Estimates, from a fitted model

Columns: ML-estimated volume per atom [Å³]; ML-estimated bulk modulus [gigapascals]
GdSi<sub>2</sub>Pt<sub>3</sub>: 16.6 179
AgZn<sub>3</sub>NbO<sub>6</sub>: 12.1 126
Tb<sub>0.4</sub>Lu<sub>3.6</sub>Zn<sub>5</sub>Ge<sub>6</sub>: 18.8 86
Li3Ga2Fe2: 13.8 60
Tb<sub>3</sub>Co<sub>13</sub>Al<sub>2</sub>: 14.1 125
K<sub>2</sub>MnCo(PO<sub>4</sub>)<sub>2</sub>: 13.9 57
BaTiO<sub>2.94</sub>S<sub>0.06</sub>: 13.0 124
ordered Ba<sub>0.5</sub>Ca<sub>1.5</sub>VHO<sub>5</sub>: 13.2 67
Na<sub>4</sub>Cu<sub>0.5</sub>Ag<sub>0.5</sub>PBrO<sub>3</sub>: 17.0 36.8
MnH8I2O4: 13.7 19.4
Na5CuBi2: 28 24.2
K<sub>2</sub>MoF<sub>8</sub>: 15.6 19.1
ZrTeSe4: 27 30.3
Te<sub>6</sub>Cl<sub>3</sub>NBrF<sub>5</sub>: 24 18.7
Nb2Ge2O (Cmc21): 15.4 148
Rb<sub>2</sub>Sb<sub>4</sub>H<sub>3</sub>F<sub>11</sub>: 17.1 17.8
Na<sub>14</sub>Ge<sub>5</sub>Se<sub>15</sub>S<sub>2</sub>: 26 24.4
VTe<sub>2</sub>As: 24 47.0
Zn(BeN)2 (P-3m1): 8.2 176
KBiTe<sub>2</sub>: 36 28.4
rhombohedral TbNb (R-3m): 24 79
Si<sub>2</sub>Ni<sub>8</sub>B<sub>3</sub>: 9.7 220
Ho<sub>3</sub>Mn<sub>0.85</sub>Fe<sub>0.15</sub>O<sub>5</sub>: 13.3 150
LiH<sub>8</sub>C<sub>4</sub>S<sub>2</sub>NO<sub>3</sub>: 10.8 13.6
RbNb<sub>4</sub>P<sub>11</sub>: 17.3 114
KBa<sub>2</sub>Cl<sub>5</sub>: 31 25.4
Ba5NdAl6SbO18: 15.8 93
Ca<sub>3</sub>B<sub>6</sub>Pt<sub>4</sub>Rh<sub>4</sub>: 13.5 194
SnH<sub>6</sub>C<sub>3</sub>NCl<sub>3</sub>O: 14.3 11.5
Yb9Mn4P9: 21 69
Yb<sub>2</sub>Au<sub>5</sub>F<sub>21</sub>: 15.2 24.5
CsSb<sub>3</sub>Pb<sub>2</sub>O<sub>4</sub>F<sub>8</sub>: 17.4 25.6